Throughout this document, values are a machine-learned model's estimates of what the named functional would produce, not calculations or measurements. Some random noise has been added.

What does ML-estimated HSE06 give for the binding energy (drop in energy from two distant neutral defects to one neutral pair) of Bi occupying one Ge site and W on the Si sublattice side by side in SiGe, ordered as zinc blende (the real alloy is random)? 1.0 eV.
System: Si with the Cu-on-Si substitution sitting right next to substitutional Y on the Si site (remark: all defects neutral); functional: ML-estimated HSE06; binding energy: 2.0 eV.
For one Nb atom in place of a host Ge atom directly beside a substitutional S atom in germanium, we find the ML-estimated HSE06 pair binding energy (neutral charge states, negative if unbound) to be 1.5 eV.
We report the ML-estimated HSE06 attachment energy (one extra neutral interstitial joining a neutral cluster, positive if bound) for the Pt interstitial trapped by a vacancy decorated with one Zn on adjacent substitutional sites in silicon as 4.3 eV.
ML-estimated HSE06 | one Mo atom in an interstitial position held at a monovacancy with three In substituted in its first shell in Si | attachment energy (one extra neutral interstitial joining a neutral cluster, positive if bound) | 1.7 eV
With ML-estimated HSE06, the neutral-pair binding energy for the S-on-Ge substitution with a substitutional S atom as its nearest neighbour in germanium is about 2.40 eV.
As for the nearest-neighbour pair of Mn at a site normally held by Si and one Sc atom in an interstitial position in SiGe, ordered as zinc blende (the real alloy is random), the pair binding energy (neutral charge states, negative if unbound) with ML-estimated HSE06 comes out at 2.1 eV.
With ML-estimated HSE06, the defect binding energy (pair and separate parts all uncharged, positive means bound) for the nearest-neighbour pair of a single W atom replacing Si and Nb occupying one Si site in SiGe, ordered as zinc blende (the real alloy is random) is 1.7 eV.
The short answer is that the ML-estimated HSE06 capture energy (drop in energy on adding one neutral interstitial to the neutral cluster) for Ge (Fd-3m) containing the Ta_i defect attached to the dopant-decorated vacancy P3V is 3.2 eV.
In ML-estimated HSE06, the pair dissociation energy (energy needed to split the neutral pair into isolated neutral defects) associated with the first-neighbour pair formed by Ga at a site normally held by Si and Ta on the Si sublattice in Si is 1.0 eV.
Next is Ca on the Ge sublattice adjacent to the Ge vacancy in SiGe, ordered as zinc blende (the real alloy is random), where ML-estimated HSE06 puts the pair binding energy (energy of the isolated neutral defects minus that of the neutral pair) at about 3.1 eV.
For reference, the ML-estimated HSE06 neutral complex binding energy for the nearest-neighbour pair of the C interstitial and the Ru-on-Si substitution in Si (Fd-3m) is 1.4 eV.
What does ML-estimated HSE06 give for the neutral-pair binding energy (positive when the pair is more stable than its separate neutral parts) of the H interstitial paired with Fe on the Ge sublattice at nearest-neighbour distance in SiGe (F-43m)? about 2.6 eV.
Density functional theory with ML-estimated HSE06 puts the defect-pair binding energy (all species neutral, positive for attraction) for an extra W atom between lattice sites in the first coordination shell of the B_Ge substitutional defect in SiGe, ordered as zinc blende (the real alloy is random) at 1.0 eV.
Property: total binding energy (neutral cluster relative to all its separate neutral parts, positive if bound); system: a monovacancy with three N and one Al substituted in its first shell in Ge; ML-estimated HSE06 value: about 5.22 eV.
In ML-estimated HSE06, the complex binding energy (sum of the two neutral formation energies minus that of the neutral pair) associated with a single Cu atom replacing Ge in the first coordination shell of substitutional La on the Ge site in SiGe is 1.47 eV.
Here the complex binding energy (sum of the two neutral formation energies minus that of the neutral pair) for a pair of adjacent defects in SiGe (F-43m) comprising one O atom in place of a host Si atom and Ga substituting for Ge is given by ML-estimated HSE06 as 1.8 eV.
For the pairing energy (isolated neutral defects minus neutral pair, positive if bound) of the first-neighbour pair formed by an extra Ti atom between lattice sites and the Fe interstitial in silicon, ML-estimated HSE06 yields 1.5 eV.
